{"formula": "monoclinic BaSi₂O₅", "case": "O-site N (N_O), in the growth that favours it most", "xc": "ML-r²SCAN with HSE06 band edges", "remark": "further charges may be stable", "E_form (E_F at midgap) [eV]": 1.99}